{"compound": "glassy MgO–In₂O₃ (81.7 mol% MgO, 18.3 mol% In₂O₃)", "method": "ML-r2SCAN+rVV10", "remark": "a learned potential made the glass", "density (d) [g/cm^3]": 4.52}
{"compound": "glassy TiO₂–La₂O₃–SiO₂–Y₂O₃ (48.4 mol% TiO₂, 15.5 mol% La₂O₃, 27.3 mol% SiO₂, 8.7 mol% Y₂O₃)", "method": "ML-r2SCAN+rVV10", "remark": "a learned potential made the glass", "density (d) [g/cm^3]": 4.53}